Ce<sub>0.85</sub>Al<sub>0.15</sub>LuO<sub>3</sub> exhibits an ML-estimated band gap E_g of 3.65 eV.